Estimates for ideal, clean interfaces

film of Im-3m Mo(100) on Fd-3m Bi2Ir2O7(100)
functional: estimated r2SCAN+rVV10
work of interfacial separation: 3.94 J/m^2

Pt(001) on AlF3(11−20) (rhombohedral trifluoride structure)
functional: estimated r2SCAN+rVV10
remark: this method failed a lab check: a work of adhesion's change between two substrates
work of separation (WoS): 0.28 J/m^2

film of Pm-3m SmRh(111) on P-6m2 TaN(11-20)
functional: estimated r2SCAN+rVV10
work of interfacial separation: 3.65 J/m^2

film of P4/mmm MnGa(001) on R-3m MoB2(10-14)
functional: estimated r2SCAN+rVV10
work of interfacial separation: 4.23 J/m^2

film of R-3m PtCoO2(0001) on R-3m B13C2(0001)
functional: estimated r2SCAN+rVV10
work of interfacial separation: 6.34 J/m^2

Pm-3m YAg(111) on Fm-3m BaF2(110)
functional: estimated r2SCAN+rVV10
remark: this method failed a lab check: work of separation
work of interfacial separation: 1.15 J/m^2

film of P-4m2 Ga2AsP(100) [zincblende (110)] on I-42d CuBSe2(101)
functional: estimated r2SCAN+rVV10
work of interfacial separation: 1.12 J/m^2

film of I4/mcm SrS2(001) on P6_3cm YInO3(10-10)
functional: estimated r2SCAN+rVV10
work of interfacial separation: 0.71 J/m^2

P42/mnm CoGa3(111) on F-43m GaSb(111)A
functional: estimated r2SCAN+rVV10
remark: this method failed a lab check: work of separation
work of interfacial separation: 1.47 J/m^2

Fm-3m Ir(111) on P6/mmm YCu5(10-10)
functional: estimated r2SCAN+rVV10
work of interfacial separation: 4.25 J/m^2

film of I4_1/amd MoB(001) on Fm-3m Pd(100)
functional: estimated r2SCAN+rVV10
work of interfacial separation: 4.28 J/m^2

film of I4_1md TaP(001) on I4_1/amd In2S3(001)
functional: estimated r2SCAN+rVV10
remark: this method failed a lab check: work of separation
work of interfacial separation: 2.79 J/m^2